compound, theory, remark, Ec − EF at the interface [eV]
PdTe in contact with GaAs (100), ML-r²SCAN with HSE06 band edges, this method failed a lab check, 0.89
Pt3Ga in contact with In2AsP (110), ML-r²SCAN with HSE06 band edges, this method failed a lab check, 0.00
FeB4 in contact with GaN (10-10), ML-r²SCAN with HSE06 band edges, this method failed a lab check, 0.73
Nb3Ge in contact with CdZnTe2 (001), ML-r²SCAN with HSE06 band edges, this method failed a lab check, 0.86
YRh in contact with AlGaN2 (10-10), ML-r²SCAN with HSE06 band edges, this method failed a lab check, 1.71
TiAl in contact with Si (111), ML-r²SCAN with HSE06 band edges, this method failed a lab check, 0.33
Nb3Te in contact with Ge (100), ML-r²SCAN with HSE06 band edges, this method failed a lab check, 0.57
SrSi in contact with BAs (001), ML-r²SCAN with HSE06 band edges, this method failed a lab check, 1.25
ScCo in contact with Ge (111), ML-r²SCAN with HSE06 band edges, this method failed a lab check, 0.31
RuGa in contact with β-Ga2O3 (100), ML-r²SCAN with HSE06 band edges, this method failed a lab check, 0.43
"PtGe2 in contact with Si (110), with S segregated at the interface", ML-r²SCAN with HSE06 band edges, this method failed a lab check, 0.51
ZrMo2 on Ge(110), ML-r²SCAN with HSE06 band edges, this method failed a lab check, 0.50
Zr5Te4 in contact with 4H-SiC (000-1), ML-r²SCAN with HSE06 band edges, this method failed a lab check, 1.36
PdSn in contact with N-terminated diamond (110), ML-r²SCAN with HSE06 band edges, this method failed a lab check, 2.15
"ZrW2 on Si(110), with segregated Ca", ML-r²SCAN with HSE06 band edges, this method failed a lab check, 0.31
Cu2Sb in contact with ZnTe (001), ML-r²SCAN with HSE06 band edges, this method failed a lab check, 1.28